Values estimated by a neural network for real and hypothetical materials (not first-principles results):

ML-r2SCAN+rVV10 run on monoclinic CsLa3Pd2SCl2 (C2/m) finished: optical reflectivity R at 633 nm = 25.5 %
ML-r2SCAN run on orthorhombic Ca2Rh4PtC4 (Fmmm) finished: optical reflectivity R at 633 nm = 51.9 %
ML-r2SCAN run on hexagonal Ba4Al2SiPd2Rh (P-6m2) finished: optical reflectivity R at 633 nm = 50.6 %
ML-r2SCAN run on NbGe6Mo5 (Cmmm) finished: optical reflectivity R at 633 nm = 53.3 %
ML-r2SCAN run on Ba14CuAl (P4/mmm) finished: optical reflectivity R at 633 nm = 58.8 %
ML-r2SCAN run on cubic Nb5Pt4Co (Fm-3m) finished: optical reflectivity R at 633 nm = 63.7 %
ML-r2SCAN run on tetragonal YbGa2 (I4/mmm) finished: optical reflectivity R at 633 nm = 55.0 %
ML-r2SCAN run on tetragonal SrPd4In3 (P4/mmm) finished: optical reflectivity R at 633 nm = 62.4 %
ML-r2SCAN run on tetragonal Pd9CuAu2 (P4/mmm) finished: optical reflectivity R at 633 nm = 68.8 %
ML-r2SCAN+rVV10 run on monoclinic Al2Ni3Rh3 (C2/m) finished: optical reflectivity R at 633 nm = 64.0 %
ML-r2SCAN run on rhombohedral Ti5VPd6 (R-3) finished: optical reflectivity R at 633 nm = 56.2 %
ML-r2SCAN run on hexagonal RhIr2In9 (P6/mmm) finished: optical reflectivity R at 633 nm = 59.8 %